Properties predicted by machine learning for real and hypothetical materials (not simulated directly)

compound & space group & functional & remark & highest phonon wavenumber at q = 0 (without LO–TO splitting) [cm-1] \\
\hline
Tl2InGaTe4 & P31 & ML-r2SCAN+rVV10 & without LO-TO splitting & 210 \\